- VNi6Al (space group P63/mmc): ML-r2SCAN bulk modulus 222 GPa
- amorphous Zn29Ge18S47Te6: ML-r2SCAN (remark: a learned potential made the glass) static dielectric constant 12
- K$_{2}$Nb$_{6}$P$_{3}$S$_{6}$ (space group Pmc2$_{1}$): ML-PBEsol+SOC phonon-limited resistivity at 300 K 106 μΩ cm
- ScSb on Si(111): ML-r2SCAN with HSE06 band edges (remark: this method failed a lab check) electron barrier 0.3 eV
- film of a-GeO$_{1.71}$N$_{0.19}$ on InP: ML-r2SCAN with hybrid band edges (remark: a learned potential made the glass; this method failed a lab check) electron barrier 1.3 eV
- HgSe (space group Pnma), $\mathrm{Br_{Se}}$: ML-r2SCAN with HSE06 band edges (remark: further charges may be stable) transition level above valence band (+1/0) 1.2 eV
- MgB$_{2}$O$_{4}$ (space group C222), $\mathrm{B_{i}}$: ML-r2SCAN with HSE06 band edges (remark: further charges may be stable) transition level above valence band (+1/0) 5.1 eV
- LuMgTi$_{2}$CuH$_{8}$ (space group Pm): ML-r2SCAN+rVV10 estimated band gap 0.0 eV
- melt-quenched amorphous (SrO)$_{0.83}$(La$_{2}$O$_{3}$)$_{0.17}$: ML-r2SCAN+rVV10 (remark: a learned potential made the glass) formation energy -3.1 eV/atom
- Sr$_{2}$AgF$_{7}$ (space group P2$_{1}$): ML-r2SCAN (remark: without LO-TO splitting) highest zone-center phonon 517 cm⁻¹
- MgHfZr (space group I4mm), (102) surface plane: ML-r2SCAN surface energy 1.6 J/m²
- amorphous Fe75B18P7: ML-r2SCAN (remark: a learned potential made the glass) formation energy 0.0 eV/atom
- In$_{3}$AsO$_{7}$ (space group Cmcm): ML-HSE06 estimated band gap 2.4 eV
- Zn$_{3}$(AsO$_{4}$)$_{2}$ (space group P2$_{1}$/c), $\mathrm{N_{O}}$: ML-HSE06 (remark: further charges may be stable) transition level above valence band (0/-1) 2.4 eV
- melt-quenched amorphous (Ta$_{2}$O$_{5}$)$_{0.306}$(SnO$_{2}$)$_{0.507}$(In$_{2}$O$_{3}$)$_{0.187}$: ML-r2SCAN+rVV10 (remark: a learned potential made the glass) formation energy -2.4 eV/atom
- melt-quenched amorphous (Al$_{2}$O$_{3}$)$_{0.508}$(SiO$_{2}$)$_{0.333}$(Bi$_{2}$O$_{3}$)$_{0.158}$: ML-r2SCAN with HSE06's shift (remark: a learned potential made the glass; this method failed a lab check) estimated Tauc gap 4.5 eV